These calculated values have been blurred a little, so none is exact.

The (+/0) defect level above the top of the valence band obtained with approximate r2SCAN meta-GGA for Li on Al's site next to Sc on Al's site in wurtzite AlN (P63mc) is about -0.40 eV.
Approximate r2SCAN meta-GGA relative energy for Ga-site substitution in the 5th GaN atomic layer (main interface site taken as zero) for scandium sitting on gallium or indium sites where the In0.25Ga0.75N layer meets the underlying GaN(0001) (2.85×10¹⁴ per cm²) (remark: a nearly equal site gives another shift): about 0.1 eV.
For a system consisting of migration of the In interstitial in HfO2 (No. 29, polar orthorhombic, charge state +1), the approximate r2SCAN meta-GGA upper-bound estimate of the three-dimensional migration energy barrier is about 2.20 eV.
System: the N–vacancy complex (NP–VIn) in zincblende InP (remark: N_P–v_In can rearrange into a lower defect); functional: approximate r2SCAN meta-GGA; lowest calculated energy vs. the NN pair (charge -3, separation 4.9 Å): about 0.17 eV.
Based on approximate HSE06 hybrid DFT, the interfacial segregation energy (Si bulk reference) for interstitial Cu at the Ge/Si(001) interface (1.69×10¹⁴ per cm²) (remark: another sort of site lies lower) is estimated at about 0.06 eV.
Note on the interface of Si on Si0.75Ge0.25(001) (remark: the alloy is an ordered stand-in): Ec(Si) - Ec(Si0.75Ge0.25) with approximate HSE06 hybrid DFT is 0.02 eV.
For the (3+/2+) defect level above the top of the valence band for the Al–Si complex (AlY–SiY) in C-type Y2O3 (remark: the host may rearrange around Al_Y–Si_Y(+3)), the approximate PBE0 value is about 0.50 eV.
